Predictions of a model fitted to DFT for materials that may not exist:

crystal & functional & remark & dens. [g/cm3] \\
\hline
glassy As$_{18}$Te$_5$Se$_{77}$ & ML-r2SCAN+rVV10 & a learned potential made the glass & 4.4 \\
amorphous Ta56Mg44 oxide & ML-r2SCAN+rVV10 & a learned potential made the glass & 6.6 \\
glassy In$_{57}$Ge$_{26}$As$_9$Sb$_8$ & ML-r2SCAN+rVV10 & a learned potential made the glass & 6.5 \\
a-Al$_{67}$Zr$_{33}$ & ML-r2SCAN & a learned potential made the glass & 4.5 \\
amorphous Fe78Sc22 oxide & ML-r2SCAN+rVV10 & a learned potential made the glass & 4.9 \\
glassy Si$_{0.97}$Mg$_{0.03}$O$_{1.609}$N$_{0.24}$ & ML-r2SCAN+rVV10 & a learned potential made the glass & 2.4 \\
a-Hf$_{52}$Ti$_{28}$Ga$_7$Sb$_{13}$ & ML-r2SCAN+rVV10 & a learned potential made the glass & 10.4 \\
glassy (SiO$_2$)$_{0.758}$(La$_2$O$_3$)$_{0.137}$(B$_2$O$_3$)$_{0.106}$ & ML-r2SCAN+rVV10 & a learned potential made the glass & 3.3 \\
glassy Zr$_{58}$Mo$_{26}$Sr$_2$N$_{14}$ & ML-r2SCAN & a learned potential made the glass & 7.1 \\
a-Al$_{63}$Cu$_{21}$Ni$_{16}$ & ML-r2SCAN & a learned potential made the glass & 4.8 \\
glassy (TiO$_2$)$_{0.913}$(Nb$_2$O$_5$)$_{0.087}$ & ML-r2SCAN+rVV10 & a learned potential made the glass & 4.1 \\
amorphous Ga51La44Co5 oxide & ML-r2SCAN+rVV10 & a learned potential made the glass & 5.7 \\
glassy Hf$_{0.92}$Al$_{0.08}$O$_{1.215}$N$_{0.496}$ & ML-r2SCAN+rVV10 & a learned potential made the glass & 9.5 \\
glassy Si$_{0.58}$Al$_{0.42}$O$_{0.583}$N$_{0.805}$ & ML-r2SCAN+rVV10 & a learned potential made the glass & 3.0 \\
a-Al$_{43}$Fe$_{41}$Co$_{16}$ & ML-r2SCAN & a learned potential made the glass & 5.7 \\
glassy Al$_{0.58}$Hf$_{0.42}$O$_{0.338}$N$_{0.915}$ & ML-r2SCAN+rVV10 & a learned potential made the glass & 6.6 \\